| compound | theory | electron Schottky barrier [eV] |
|---|---|---|
| Pb(001) in contact with LaScO<sub>3</sub>(010) | ML-r2SCAN+rVV10 with HSE06 band edges | 2.7 |
| Ta(110) in contact with MgO(110) | ML-r2SCAN+rVV10 with HSE06 band edges | 2.4 |
| Ca(001) in contact with Ta<sub>2</sub>O<sub>5</sub>(100) | ML-r2SCAN+rVV10 with HSE06 band edges | 0.4 |
| Tl(0001) in contact with ZrO2-terminated BaZrO<sub>3</sub>(001) | ML-r2SCAN+rVV10 with HSE06 band edges | 1.5 |
| Mo(110) in contact with WO<sub>3</sub>(010) | ML-r2SCAN+rVV10 with HSE06 band edges | -0.1 |
| Ru(0001) on NaTaO3(010) (orthorhombic perovskite structure) | ML-r2SCAN+rVV10 with HSE06 band edges | 0.5 |
| Y(0001) in contact with Sr<sub>2</sub>TiO<sub>4</sub>(001) | ML-r2SCAN+rVV10 with HSE06 band edges | -0.2 |
| Co(0001) in contact with AlF<sub>3</sub>(01−12) | ML-r2SCAN+rVV10 with HSE06 band edges | 2.3 |
| Rh(001) in contact with WO<sub>3</sub>(010) | ML-r2SCAN+rVV10 with HSE06 band edges | 0.0 |
| Ni(111) in contact with CaZrO<sub>3</sub>(001) | ML-r2SCAN+rVV10 with HSE06 band edges | 1.9 |
| Pt(001) in contact with KBr(001) | ML-r2SCAN+rVV10 with HSE06 band edges | 2.7 |
| Na(110) on BeAl2O4(101) (olivine structure) | ML-r2SCAN+rVV10 with HSE06 band edges | 3.5 |